Compound, Functional, Remark, Young's modulus [GPa]
melt-quenched amorphous 88HfO2-12SiO2 (mol%), ML-r2SCAN+rVV10, a learned potential made the glass, 140
melt-quenched amorphous Hf54N15Nb31 (mass density 2.785 g cm⁻³), ML-r2SCAN+rVV10, a learned potential made the glass, 152
melt-quenched amorphous 50SnO2–25In2O3–25WO3 (mol%), ML-r2SCAN+rVV10, a learned potential made the glass, 99
amorphous Fe75Co16P9, ML-DFT (r2SCAN), a learned potential made the glass; the modulus is about 15% above a fully relaxed glass's, 149
amorphous Ga53Sn47 oxide, ML-r2SCAN+rVV10, a learned potential made the glass, 130
melt-quenched amorphous 46.4PbO–19Ta2O5–34.5TiO2 (mol%), ML-r2SCAN+rVV10, a learned potential made the glass, 59
amorphous Hf76La24 oxynitride with 13% N, ML-r2SCAN+rVV10, a learned potential made the glass, 127
melt-quenched amorphous 53.7TeO2–32GeO2–14.3La2O3 (mol%), ML-r2SCAN+rVV10, a learned potential made the glass, 52
melt-quenched amorphous Si42C27B18N13 (mass density 2.071 g cm⁻³), ML-r2SCAN+rVV10, a learned potential made the glass, 131
melt-quenched amorphous 55.4ZrO2–13Nb2O5–15.8HfO2–15.8PbO (mol%), ML-r2SCAN+rVV10, a learned potential made the glass, 102
amorphous Ge3Si7S52Zr38, ML-r2SCAN+rVV10, a learned potential made the glass, 77
melt-quenched amorphous Co59P41, ML-DFT (r2SCAN), a learned potential made the glass; the modulus is about 15% above a fully relaxed glass's, 174
amorphous Sb52Ge15Te33, ML-r2SCAN+rVV10, a learned potential made the glass, 28
melt-quenched amorphous Te0.81Mg0.19O0.315N0.997, ML-r2SCAN+rVV10, a learned potential made the glass, 43
melt-quenched amorphous 44.8Al2O3–15.2Y2O3–25.6HfO2–14.4SrO (mol%), ML-r2SCAN+rVV10, a learned potential made the glass, 122
melt-quenched amorphous 40.1P2O5–33.6SiO2–20.4TiO2–5.8B2O3 (mol%), ML-r2SCAN+rVV10, a learned potential made the glass, 58